Machine-learning estimates for known or invented materials:

When Sc2Li3Cu (R-3m, rhombohedral) is calculated with ML-r2SCAN, the ε_2 at 1.25 eV excluding the intraband (Drude) term is 18.5.

When CsCu2TaSe4 (P21/m, monoclinic) is calculated with ML-r2SCAN, the splitting between the top valence band and the next same-spin band is 0.019 eV.

We ran ML-HSE06 on TiMoN4H2 (P4/nnc, tetragonal) and found that its predicted E_g (direct) is 1.80 eV.

When Ca3La3In2Au2 (R-3m, rhombohedral) is calculated with ML-r2SCAN, the reflectivity at 650 nm is 57.4 %.

We ran ML-r2SCAN with spin–orbit coupling on Sb14H10ClNO3S (P-1) and found that its energy separation of the spin-split valence bands is 0.00 meV.

We ran ML-r2SCAN on Ti2RuPdSn2 (I-42d) and found that its energy offset between the first and second valence bands is 0.007 eV.

When SrAu2Pt (Pnma, orthorhombic) is calculated with ML-r2SCAN, the atomisation energy per atom including spin-orbit effects is 4.16 eV atom⁻¹.

We ran ML-r2SCAN on BeZn3S4 (P21) and found that its hole Fröhlich coupling constant is 1.12.

We ran ML-r2SCAN+rVV10 on CdGaAlTeSe3 (P1, triclinic) (at 300 K) and found that its percentage contribution of tunneling to thermal conductivity is 1.1.

When SrCa(CO3)2 (P21/c, monoclinic) is calculated with ML-r2SCAN, the energy offset between the first and second valence bands is 0.002 eV.

We ran ML-r2SCAN on TiMn3Al3ZnCo24 (C2, monoclinic) and found that its DOS at E_F with SOC is 0.68 per eV per atom.

We ran ML-r2SCAN+U on K2Ti2NiAgF12 (C2/m) and found that its predicted volume deformation potential of the band gap a_V is 0.71 eV.